Estimates for ideal, clean interfaces

Compound & Theory & Remark & W_sep [J/m^2] \\
\hline
tetragonal Ni2B(110) with a rhombohedral PdCoO2(01-15) overlayer & ML-r²SCAN+rVV10 & - & 3.41 \\
Pm-3m NbIr3(110) on R-3m GaGeTe(0001) & ML-r²SCAN+rVV10 & this method failed a lab check: work of separation & 1.63 \\
R-3m PtCoO2(01-12) on P63mc AlN(10-10) & ML-r²SCAN+rVV10 & this method failed a lab check: work of separation & 1.91 \\
I41md NbP(101) on Fd-3m LiGa(110) & ML-r²SCAN+rVV10 & - & 2.17 \\
cubic PdAs2(100) with an orthorhombic VB(010) overlayer & ML-r²SCAN+rVV10 & - & 3.37 \\
tetragonal Zr2Si(101) with a hexagonal Be(10-11) overlayer & ML-r²SCAN+rVV10 & - & 3.18 \\
cubic Au(100) with an orthorhombic Ru2Si(010) overlayer & ML-r²SCAN+rVV10 & - & 3.08 \\
I41md NbP(001) on F-43m BAs(110) & ML-r²SCAN+rVV10 & this method failed a lab check: work of separation & 3.41 \\
Pnma Ni2Ge(101) on P21/c As2S3(010) & ML-r²SCAN+rVV10 & this method failed a lab check: work of separation & 1.1 \\
rhombohedral NiS(11-20) with a tetragonal TiH2(112) overlayer & ML-r²SCAN+rVV10 & - & 1.93 \\
orthorhombic CaTi2O4(001) with a hexagonal Ru(10-10) overlayer & ML-r²SCAN+rVV10 & - & 2.61 \\
orthorhombic PdGe(111) with a hexagonal SrPd5(10-10) overlayer & ML-r²SCAN+rVV10 & - & 3.49 \\
tetragonal In(110) with an orthorhombic V2C(111) overlayer & ML-r²SCAN+rVV10 & - & 2.67 \\
cubic RuTe2(110) with a W(110) [Im-3m] overlayer & ML-r²SCAN+rVV10 & this method failed a lab check: work of separation & 3.12 \\
P63/mmc Ta2AlC(0001) on P42/mnm GeO2(101) & ML-r²SCAN+rVV10 & this method failed a lab check: work of separation & 5.14 \\
orthorhombic Ag3PS4(100) with a hexagonal Os(0001) overlayer & ML-r²SCAN+rVV10 & this method failed a lab check: work of separation & 1.88 \\